Machine-learning estimates for real and hypothetical materials:

Q: What does ML-RPBE give for the (010) surface of Th2NiN in Cmcm?
A: The RPBE ΔE_ads(*N) is -1.2 eV.

Q: What does ML-RPBE give for a (010)-oriented surface of PdCaP3 in Cmcm, no. 63?
A: The RPBE ΔE_ads(*H) is 0.0 eV.

Q: What does an ML model of the study of adsorption in HSE06 (starting from r2SCAN's structures) give for the (001) surface of InNbO4 in C2/m?
A: The adsorption energy E_ads of OH calculated with the HSE06 hybrid functional is 2.2 eV.

Task: estimate the ML-DFT-r2SCAN result for a (100)-oriented surface of Rh2SrO4 in Fd-3m, no. 227.
Answer: r²SCAN adsorption energy of N 0.5 eV